Estimates, from a fitted model

For each compound: ML-estimated bulk modulus K [GPa]; ML-estimated Vickers hardness [GPa]; ML-estimated enthalpy of formation [eV/atom]
CsCu₂Se₂: 34 0.94 -0.64
Hf₀.₉Ti₀.₁: 110 2.45 -0.05
La₂PbTiO₆: 110 5.5 -3.12
NiSn₂: 100 3.73 -0.24
Cr2AgSe4 (Fd-3m): 74 2.40 -0.57
Ti₃FeB₇: 240 26.3 -0.87
Mo₂MnGe: 210 9.9 -0.20
Cs₂FeNO₅ (C2/c): 29 1.74 -1.34
NbSiTe: 46 4.41 -0.55
erbium disilicide: 100 4.06 -0.56
BeGe: 90 6.0 0.02
Au₂O₁₃SrY₆: 150 9.1 -3.09
Ti₃Pd₄P₄: 160 6.6 -0.89
Fe(BrO₃)₃ (P6₃): 34 2.60 -0.27
CaMgAsHSe₅: 30 1.91 -0.80
KYbO₂: 90 4.97 -3.01